# A fitted model's guesses for possibly hypothetical materials (not calculations)

Formula & Symmetry & Theory & Shear modulus [GPa] \\
\hline
Ba2HfSiO6 & Fm-3m & ML-r²SCAN & 114 \\